# Neural-network predictions for materials that may not exist (not calculations)

1. R3̄c Al₂O₃ (011̄2) on a R3̄m B₆P (101̄1) substrate: ML-r2SCAN+rVV10 (remark: this method failed a lab check) work of separation W_sep 1.9 J/m^2
2. Pd3As2S8 in P-3m1, Pd migration by the vacancy mechanism, charge: 2, path: the easiest: ML-r2SCAN+rVV10 on a learned potential's paths diffusion barrier 1.4 eV
3. RhBiTe in P21/c, (10-3) surface: ML-r²SCAN r²SCAN adsorption energy of S -0.3 eV
4. SrAuO2 in C2/m: ML-r2SCAN+U effective mass (holes) 1.4 m_0